Surrogate-model predictions

Q: What does estimated r2SCAN+rVV10 give for Rh(001) on a TiSi(001) substrate (remark: this method has passed no lab check, and failed one on pairs that react)?
A: The ideal work of separation (W_sep) is 4.81 J/m².

Task: estimate the estimated r2SCAN+rVV10 result for Ca(001) on a NbSi2(0001) substrate (remark: this method has passed no lab check, and failed one on pairs that react).
Answer: ideal work of separation (W_sep) 1.93 J/m²

Q: What does estimated r2SCAN+rVV10 give for Bi(01-12) with a NbPd3(112) overlayer?
A: The separation work is 2.18 J/m².

Q: What does estimated r2SCAN+rVV10 give for Fm-3m LaH2(111) on P63/mmc C(0001)?
A: The separation work is 0.61 J/m².

Task: estimate the estimated r2SCAN+rVV10 result for CaAgAs(10-10) with an Au(110) overlayer (remark: this method failed a lab check: work of separation).
Answer: separation work 2.01 J/m²

Q: What does estimated r2SCAN+rVV10 give for Ti3Al(0001) with a ZrIr3(111) overlayer?
A: The separation work is 5.66 J/m².

Q: What does estimated r2SCAN+rVV10 give for I4/mcm Nb5Si3(110) on Fm-3m Ir(110)?
A: The separation work is 5.73 J/m².

Q: What does estimated r2SCAN+rVV10 give for I4/mcm V5Si3(100) on P-6m2 NbN(10-10)?
A: The separation work is 3.87 J/m².

Q: What does estimated r2SCAN+rVV10 give for TiO2(101) (I4_1/amd) with a Gd3GaO6(110) overlayer?
A: The separation work is 1.57 J/m².

Q: What does estimated r2SCAN+rVV10 give for P4132 Mo3Al2C(110) on Im-3m Na(110)?
A: The separation work is 1.35 J/m².

Q: What does estimated r2SCAN+rVV10 give for Fm-3m La(110) on Cmc21 BaZnF4(010) (remark: this method failed a lab check: work of separation)?
A: The separation work is 0.78 J/m².

Task: estimate the estimated r2SCAN+rVV10 result for P-3m1 CaI2(0001) on R-3m RbLuS2(10-14).
Answer: separation work 0.22 J/m²

Task: estimate the estimated r2SCAN+rVV10 result for Hf(10-10) with a Cu(111) overlayer.
Answer: separation work 3.71 J/m²

Task: estimate the estimated r2SCAN+rVV10 result for Sr(111) on a HfGeO4(112) substrate (remark: this method failed a lab check: a work of adhesion's change between two substrates).
Answer: ideal work of separation (W_sep) 2.47 J/m²

Task: estimate the estimated r2SCAN+rVV10 result for SrTl(110) with an Ir(111) overlayer.
Answer: separation work 2.95 J/m²

Task: estimate the estimated r2SCAN+rVV10 result for CrB4(001) with a Mo5Ge3(101) overlayer.
Answer: separation work 3.98 J/m²

Q: What does estimated r2SCAN+rVV10 give for SrMoO4(001) with a ZrAl3(001) overlayer (remark: this method failed a lab check: work of separation)?
A: The separation work is 1.32 J/m².

Task: estimate the estimated r2SCAN+rVV10 result for La(111) on a rock salt-type TaN(110) substrate (remark: this method has passed no lab check, and failed one on pairs that react).
Answer: ideal work of separation (W_sep) 3.49 J/m²

Task: estimate the estimated r2SCAN+rVV10 result for Li3Sb(111) with a WC(10-10) overlayer (remark: this method failed a lab check: work of separation).
Answer: separation work 1.56 J/m²

Task: estimate the estimated r2SCAN+rVV10 result for P42/m La2Pd2O5(110) on F-43m AlP(110).
Answer: separation work 1.26 J/m²

Q: What does estimated r2SCAN+rVV10 give for ZrGeTe4(010) with a Nb5Se4(100) overlayer (remark: this method failed a lab check: work of separation)?
A: The separation work is 0.19 J/m².

Q: What does estimated r2SCAN+rVV10 give for Fm-3m Th(110) on Pnma YAlO3(110) (remark: this method failed a lab check: work of separation)?
A: The separation work is 1.7 J/m².

Q: What does estimated r2SCAN+rVV10 give for NbPd3(001) with a ScRh3(100) overlayer?
A: The separation work is 6.7 J/m².

Task: estimate the estimated r2SCAN+rVV10 result for CaCrO4(100) with a hexagonal ZnS(10-10) [4H polytype] overlayer.
Answer: separation work 0.57 J/m²

Task: estimate the estimated r2SCAN+rVV10 result for Ta5B6(010) with a Ti(10-10) overlayer.
Answer: separation work 6.01 J/m²

Task: estimate the estimated r2SCAN+rVV10 result for Pd2Si(0001) with a Ta2C(01-11) overlayer.
Answer: separation work 3.49 J/m²

Task: estimate the estimated r2SCAN+rVV10 result for Re(0001) on a Si-terminated Mo3Si(110) substrate (remark: this method has passed no lab check, and failed one on pairs that react).
Answer: ideal work of separation (W_sep) 4.82 J/m²

Task: estimate the estimated r2SCAN+rVV10 result for Fm-3m Ag(110) on R-3m RbLuS2(0001) (remark: this method failed a lab check: work of separation).
Answer: separation work 0.28 J/m²

Q: What does estimated r2SCAN+rVV10 give for CaF2(110) with a Zr3Ge(100) overlayer (remark: this method failed a lab check: work of separation)?
A: The separation work is 1.2 J/m².

Task: estimate the estimated r2SCAN+rVV10 result for Ba3MgNb2O9(11-20) with a BaZrO3(110) overlayer.
Answer: separation work 2.36 J/m²

Q: What does estimated r2SCAN+rVV10 give for Pt3Sn(111) on a NiSi(011) substrate (remark: this method has passed no lab check, and failed one on pairs that react)?
A: The ideal work of separation (W_sep) is 3.18 J/m².

Task: estimate the estimated r2SCAN+rVV10 result for Ta(100) with a V3S(100) overlayer.
Answer: separation work 4.72 J/m²